Machine-learning estimates (not simulated directly):

| crystal | symmetry | functional | remark | result |
|---|---|---|---|---|
| AgEr2S5Sb | Cmc21 | ML-r²SCAN+rVV10 | - | mean electron effective mass 0.52 m_e |
| BiCaSe5Ta | C2/c | ML-DFT-HSE06 | - | electronic permittivity 10.0 |
| Immm Nb3B4(001) on I4/mmm CsAuCl3(001) | - | ML-r²SCAN+rVV10 with HSE06 band edges | this method failed a lab check | electron barrier -0.12 eV |
| NiGa on Ga2AsP(001) | - | ML-DFT-r2SCAN | - | interface energy 1.00 J/m² |
| junction between β-Ga1.5In0.5O3 and β-In0.5Al1.5O3, coherently strained to (−201)-oriented β-Ga2O3 | - | an ML model of a dielectric-dependent hybrid with spin–orbit coupling | this method failed a lab check | hole barrier from the first layer into the second 0.39 eV |
| amorphous Hf60Ta19Al12Mg9 oxide | - | ML-r²SCAN with HSE06's shift | a learned potential made the glass; this method failed a lab check | predicted Tauc gap 5.06 eV |
| (001) Bi2Mn2Pd surface | Cm | ML-DFT-r2SCAN | - | work function 4.24 eV |
| (100) BiIrO3 surface | C2/c | ML-DFT-r2SCAN | - | surface energy 0.75 J/m2 |
| (211) AgLa surface | Pm-3m | ML-DFT-r2SCAN | - | work function 2.79 eV |
| amorphous As21Si34Ga12S27Se6 | - | ML-r²SCAN+D3 | a learned potential made the glass | formation energy -0.29 eV/atom |
| MnGeTe3 | I-43m | ML-r²SCAN+U | - | hole mass 1.00 m_e |
| (211) MnTe2Ti surface | P4/mmm | ML-r²SCAN+rVV10 | - | work function 4.16 eV |